Predictions of a model fitted to DFT for possibly hypothetical materials:

[ML-DFT (r2SCAN)] Sc2Zn3Ga2 in No. 12: ω_p,max = 4.96 eV
[ML-r²SCAN shifted to the HSE06 gap] Na3BiO3 in No. 2: zero-frequency electronic birefringence Δn(0) = 0.078
[ML-r²SCAN+rVV10] TlAuThTe3 in Cmcm: density of states effective mass for electrons = 1.76 mₑ
[ML-DFT (r2SCAN)] MgSnSiO5 in No. 15: single-crystal elastic constant C66 = 59.1 GPa
[ML-DFT (r2SCAN)] NbNiSc in No. 194: SOC-corrected formation energy = -0.24 eV per atom
[ML-DFT (r2SCAN)] Pd9Au2Zn in No. 123: imaginary dielectric function ε_2 (interband only) at 5 eV = 5.03
[ML-r²SCAN+U shifted to the HSE06 gap] Ba2CoTaO6 in No. 164: real part of the complex refractive index at 589 nm = 2.17
[ML-DFT (r2SCAN)] Ca9LaMg9Al3Ag2 in No. 164: lowest plasmon frequency = 10.4 eV